Estimates, from a fitted model

IIRC the ML-estimated index n of Gd3Mn3Ga5Te12S6 is around 3.22. IIRC the ML-estimated index n of CuS0.99Mg0.01O2 is around 1.96.